orthorhombic MnIr6Al5 (Cmmm)
functional: ML-r2SCAN
elastic constant (C11): 443 GPa